Machine-learning estimates for materials that may not exist:

According to ML-r²SCAN and r²SCAN+rVV10, the copper aluminum tin phosphide CuAlSn$_2$P$_4$ (space group Pc) has a high-frequency dielectric constant of 11.6.
At the ML-r²SCAN+rVV10 level, RhTe(10$\bar{1}$1) (P6$_3$/mmc)/HoS(100) (Fm$\bar{3}$m) (remark: this method failed a lab check) shows a work of interfacial separation of 1.80 J/m2.